Estimated by a model fitted to DFT

According to ML-predicted r2SCAN+rVV10, LaRh2(100)/PtSb(10-10) has a work of separation of 2.81 J/m².

According to ML-predicted r2SCAN+rVV10, MgB2(10-11)/NaScO2(0001) (remark: this method failed a lab check: work of separation) has a work of separation of 0.45 J/m².

At the ML-predicted r2SCAN+rVV10 level, P213 CoSi(110) on Fm-3m ErSb(100) shows a work of separation of 1.6 J/m².

At the ML-predicted r2SCAN+rVV10 level, I41/amd YSi2(001) on P63/mcm Sc5Ge3(10-10) shows a work of separation of 2.58 J/m².